Within ML-DFT (r2SCAN), Co₅₉W₄₁ glass (remark: a learned potential made the glass) is found to have a density (d) of 14.25 g/cc.